Estimated by a model fitted to DFT

With ML-HSE06, we obtain for the oxygen vacancy paired with a substitutional beryllium impurity at the hafnium site in monoclinic hafnium oxide a binding energy Eb (positive = bound) for Be_{Hf}^{2-} + V_{O}^{+} → (Be_{Hf}-V_{O})^{-} of 1.27 eV.